1. monoclinic Na₂NbO₆V (space group No. 15), (100) surface plane, from the bulk band edges: ML-r²SCAN ionization potential 6.31 eV
2. Sc2SnS5 (space group Pbam), (111) surface, from the bulk band edges: ML-HSE06 ionization potential 6.29 eV
3. hexagonal Hf₃O₇SnTe (space group No. 176), (10-10) surface plane, from the bulk band edges: ML-r²SCAN ionization potential 5.30 eV
4. rhombohedral Be₃CdMg₃Se₇ (space group No. 146), (02-21) surface plane, from the bulk band edges: ML-r2SCAN+rVV10 ionization potential 6.28 eV
5. rhombohedral Al₄Sb₄SeZn (space group No. 160), (11-20) surface plane, from the bulk band edges: ML-HSE06 ionization potential 5.16 eV
6. orthorhombic strontium bismuth niobate (space group No. 41), (100) surface plane, from the bulk band edges: ML-r²SCAN ionization potential 7.22 eV
7. tetragonal Br₅K₃Mg (space group No. 140), (110) surface plane, from the bulk band edges: ML-r²SCAN ionization potential 6.23 eV
8. triclinic ordered Mg₀.₄Cd₀.₂Zn₀.₄S (space group No. 1), (1-10) surface plane, from the bulk band edges: ML-r²SCAN ionization potential 6.50 eV
9. monoclinic Hf₂Mn₃NiO₁₅Te₃ (space group No. 4), (100) surface plane, from the bulk band edges: ML-r2SCAN+U ionization potential 5.50 eV
10. CoSc2Se4 (space group C2/m), (11-1) surface, from the bulk band edges: ML-r²SCAN ionization potential 5.58 eV
11. tetragonal In₂S₂Se (space group No. 109), (110) surface plane, from the bulk band edges: ML-r2SCAN+rVV10 ionization potential 6.09 eV
12. rhombohedral nickel(II) bromide (space group No. 166), (10-110) surface plane, from the bulk band edges: ML-HSE06 ionization potential 7.54 eV
13. orthorhombic Ba₂Ga₆O₁₁ (space group No. 58), (211) surface plane, from the bulk band edges: ML-r²SCAN ionization potential 6.51 eV
14. triclinic Ag₃Ca₂S₂₂SeSi₃Y₉ (space group No. 1), (100) surface plane, from the bulk band edges: ML-r²SCAN ionization potential 5.48 eV
15. rhombohedral Ba₂La₂Se₁₂W₂Zn (space group No. 148), (10-17) surface plane, from the bulk band edges: ML-r²SCAN ionization potential 5.45 eV
16. orthorhombic BaO₅Sn₂ (space group No. 56), (010) surface plane, from the bulk band edges: ML-HSE06 ionization potential 6.55 eV
17. BaSe (space group Pm-3m), (211) surface, from the bulk band edges: ML-r2SCAN+rVV10 ionization potential 4.13 eV
18. Zr2Ti3Sb5O20F5 (space group C2/c), (111) surface, from the bulk band edges: ML-r²SCAN ionization potential 8.09 eV
19. triclinic CaGeO₇W₂ (space group No. 1), (001) surface plane, from the bulk band edges: ML-HSE06 ionization potential 5.00 eV
20. tetragonal CaLi₂P₉Sr (space group No. 83), (001) surface plane, from the bulk band edges: ML-HSE06 ionization potential 4.29 eV
21. tetragonal AcFS (space group No. 129), (001) surface plane, from the bulk band edges: ML-r²SCAN ionization potential 6.46 eV
22. monoclinic yttrium pyrosilicate (space group No. 14), (100) surface plane, from the bulk band edges: ML-HSE06 ionization potential 8.62 eV
23. rhombohedral bismuth telluride (space group No. 166), (01-18) surface plane, from the bulk band edges: ML-HSE06 ionization potential 5.07 eV
24. orthorhombic GaS₃Sb (space group No. 62), (011) surface plane, from the bulk band edges: ML-r2SCAN+rVV10 ionization potential 5.83 eV